{"formula": "NbAlO4", "sg": "I41/a, No. 88", "xc": "ML-r²SCAN", "incompressibility [GPa]": 240}
{"formula": "junction between La0.5Y0.5Al0.25Sc0.75O3 and Sr0.5Pb0.5Zr0.25Sn0.75O3, coherently strained to (001)-oriented SrTiO3", "xc": "an ML model of a dielectric-dependent hybrid + SOC", "remark": "this method failed a lab check", "E_c(second layer) - E_c(first layer) [eV]": -1.72}
{"formula": "junction between In0.5Al0.1875Ga0.3125As and GaSb0.1875As0.8125, coherently strained to (001)-oriented InAs", "xc": "ML-HSE06 + SOC", "remark": "this method failed a lab check", "E_c(second layer) - E_c(first layer) [eV]": -0.02}
{"formula": "junction between Ga0.1875In0.8125As and In0.6875Ga0.3125As0.1875P0.8125, coherently strained to (110)-oriented GaAs", "xc": "ML-HSE06 + SOC", "remark": "this method failed a lab check", "E_c(second layer) - E_c(first layer) [eV]": 0.44}
{"formula": "amorphous As44S56", "xc": "ML-r²SCAN+D3", "remark": "a learned potential made the glass", "predicted electronic band gap ignoring tail states [eV]": 2.04}
{"formula": "TiMo", "sg": "Pmmn, No. 59", "xc": "ML-r²SCAN", "resistivity ρ at 300 K [μΩ·cm]": 35.6}
{"formula": "Sc3P2Se", "sg": "P63/mmc", "case": "(10-11) surface", "xc": "ML-rev-vdW-DF2", "surface energy [J/m²]": 1.33}
{"formula": "amorphous Si0.75Sr0.25O1.476N0.182", "xc": "ML-r²SCAN", "remark": "a learned potential made the glass", "formation energy E_f [eV atom⁻¹]": -2.79}
{"formula": "SnHfTe3", "sg": "Pnma, No. 62", "xc": "ML-r²SCAN", "shear modulus G [GPa]": 10.5}
{"formula": "Gd3CuSn2", "sg": "P3m1, No. 156", "xc": "ML-r²SCAN+rVV10", "shear modulus G [GPa]": 39.4}
{"formula": "CsTi3F9", "sg": "C2/m, No. 12", "case": "for T = 300 K", "xc": "ML-r²SCAN+U", "monoisotopic lattice thermal conductivity [W/(m K)]": 2.12}
{"formula": "Nb0.8Hf0.2O2.4 gate dielectric on 4H-SiC", "xc": "ML-r²SCAN with hybrid band edges", "remark": "a learned potential made the glass; this method failed a lab check", "conduction band discontinuity (barrier for electrons) [eV]": -0.13}